Task: estimate the ML-r2SCAN+rVV10 with HSE06 band edges result for Im-3m Nb(110) on Fm-3m NaF(100) (remark: this method failed a lab check).
Answer: electron Schottky barrier 2.25 eV

Q: What does ML-r2SCAN+rVV10 with HSE06 band edges give for the IrO$_2$ (110)/1L antimonene junction (remark: this method failed a lab check)?
A: The electron Schottky barrier is 0.81 eV.

Q: What does ML-HSE06 hybrid DFT give for LiSc2In3Se4S (P1)?
A: The estimated energy band gap is 0.92 eV.

Q: What does ML-r2SCAN meta-GGA give for the (11$\bar{2}$2) surface plane of lanthanum hafnium antimonide (La$_3$Hf$_2$Sb$_3$) (P6$_3$/mcm)?
A: The workfunction is 3.16 eV.